Neural-network predictions for materials that may not exist.

According to ML-r²SCAN+rVV10, C3H5KN4O3S [P21/c] has a hole mass of 16.3 m_e.